Values estimated by a neural network for possibly hypothetical materials.

Ga6ZnAg16B8PoS32 in I-4, at 300 K | ML-r2SCAN | median mean free path of heat-carrying phonons: 6.8 nm
Hg2Ag3Se4 in P-1 | ML-r2SCAN | E_coh per atom: 2.31 eV per atom
Sn4Sc3Y2 in Cmce | ML-r2SCAN | daylight transmission at 10 nm thickness: 28.8 %
Pd5RhBa8 in I-4, neutral vacant rhodium site, Rh-rich | ML-r2SCAN | net moment change: 0.00 μB